Rough figures, taken from calculations and perturbed at random

compound  symmetry  case  theory  remark  result
HfZrO4  Pc, no. 7  nitrogen-tungsten pair (NO–WHf), an ordered alloy  approximate HSE06 hybrid DFT  a level of N_O–W_Hf may be missing  association energy (N_O^{+1} + W_Hf^{+2} ⇌ (N_O–W_Hf)^{+3}, positive if bound) 0.48 eV
θ-Al2O3  C2/m  interstitial H next to interstitial H  approximate HSE06 hybrid DFT  -  association energy (H_i^{-1} + H_i^{-1} ⇌ (H_i–H_i)^{-2}, positive if bound) -0.51 eV
monoclinic HfO2  P21/c  N on O's site next to Sn on Hf's site  approximate HSE06 hybrid DFT  the host may rearrange around N_O–Sn_Hf(+5)  transition level ε(+5/+4) measured from the VBM 0.71 eV
GaN  -  calcium-calcium pair (CaGa–CaGa)  approximate HSE06 hybrid DFT  the host may rearrange around Ca_Ga–Ca_Ga(+1)  association energy (Ca_Ga^{0} + Ca_Ga^{+1} ⇌ (Ca_Ga–Ca_Ga)^{+1}, positive if bound) 0.65 eV
4H-SiC  P63mc  Be on Si's site next to Cl on C's site  approximate HSE06 hybrid DFT  -  transition level ε(0/-1) measured from the VBM 3.15 eV
β-Ga2O3  C2/m, no. 12  carbon-nitrogen pair (CO–NO)  approximate HSE06 hybrid DFT  -  transition level ε(+3/+1) measured from the VBM 2.01 eV